{"compound": "LiSbSnTe3", "space_group": "P21/m", "method": "ML-hybrid DFT (HSE06)", "bandgap calculated with spin–orbit coupling (SOC) [eV]": 0.68}
{"compound": "B1 MgO(100)/t-ZrO2(100)", "method": "ML-r2SCAN+rVV10", "shortest interatomic distance across the interface [Å]": 2.08}
{"compound": "Pb(111)/TaN(110) (rock salt type) stack", "method": "ML-r2SCAN+rVV10", "remark": "this method failed a lab check", "contact angle [degrees]": 0}
{"compound": "C12H10AtIN2", "space_group": "P-1", "method": "ML-r2SCAN+rVV10", "estimated Eg^dir (with SOC) [eV]": 2.22}